Estimated by a model fitted to DFT

* monoclinic HfO2 (P21/c), Ti_Hf-Ni_i complex: estimated HSE06 binding energy of the pair in charge state +1 0.41 eV